Q: What does ML-r2SCAN give for AlSc$_7$N$_6$O$_3$ in I$\bar{4}$m2, no. 119 (at 300 K)?
A: The k$_L$ (no isotope scattering) is 16.6 W/m·K.

Task: estimate the ML-r2SCAN result for a NiTa/a-HfSiO$_4$ gate stack (remark: a learned potential made the glass).
Answer: W$_{sep}$ (unrelaxed) 1.70 J m-2

Task: estimate the ML-r²SCAN+rVV10 result for a cubic BP (110)/fluorite-type PtIn$_2$ (111) junction (remark: this method failed a lab check).
Answer: work of separation W$_{sep}$ 1.32 J m-2

Q: What does ML-r2SCAN give for the MoY$_2$Si$_5$(151) surface in Cmcm, no. 63?
A: The E$_{vac}$ − E$_F$ is 4.00 eV.

Task: estimate the ML-r2SCAN result for the (111) surface of ReB3O8 in Amm2 (from the bulk band edges).
Answer: ionisation energy 8.39 eV

Task: estimate the ML-r²SCAN+U result for FeSc$_3$O$_6$ in R$\bar{3}$, no. 148.
Answer: α$_V$/3 at 300 K 6.9 10⁻⁶/K

Q: What does ML-HSE06 give for a Cr$_{\mathrm{Ti}}$ center in TiSr$_2$O$_4$ in I4/mmm, no. 139 (remark: further charges may be stable)?
A: The charge-state transition level (1+/0) referenced to the VBM is 0.91 eV.

Task: estimate the ML-r2SCAN result for a neutral v$_{\mathrm{N}}$ center in Ti$_3$AlN$_4$ in Pm$\bar{3}$m, no. 221 (N-rich).
Answer: defect formation energy 2.76 eV